ML estimates.

At the ML-r2SCAN meta-GGA level, SrRh₂P₄O₁₄ (I4̄2m) shows a hole effective mass of 5 mₑ.
At the ML-r²SCAN+rVV10 level, In₂LiSbSe₂ (P3̄c1) shows a hole effective mass of 0.5 mₑ.
According to ML-r²SCAN+rVV10, C₁₄H₁₅IN₄O (P1̄) has a hole effective mass of 8 mₑ.
According to ML-r²SCAN+rVV10, PtHF (Ama2) has a hole effective mass of 0.6 mₑ.
According to ML-r²SCAN+rVV10, IS₂O₉Cl (P1̄) has a hole effective mass of 6 mₑ.
According to ML-r²SCAN+rVV10, IrAgRb₂F₆ (Fm3̄m) has a hole effective mass of 9 mₑ.
According to ML-r²SCAN+rVV10, CuNb₃C₇I₃Br₂₆N₃ (P1̄) has a hole effective mass of 8 mₑ.
At the ML-r2SCAN meta-GGA level, NbFrF₆ (R3̄) shows a hole effective mass of 22 mₑ.
At the ML-r²SCAN+rVV10 level, MgYLa₂O₅Cl (P2₁/c) shows a hole effective mass of 2.3 mₑ.
According to ML-r2SCAN meta-GGA, Si₉O₂N₆ (P2₁) has a hole effective mass of 0.8 mₑ.
According to ML-HSE06 with spin-orbit coupling where it matters, averaged at 300 K, over all directions, SnHgAg₂Te₂Se₂ (P1̄) (carriers: holes) has an average hole effective mass (HSE06) of 0.5 mₑ.
At the ML-r²SCAN+rVV10 level, U₂LaNa₃Te₆ (C2/m) shows a hole effective mass of 3.2 mₑ.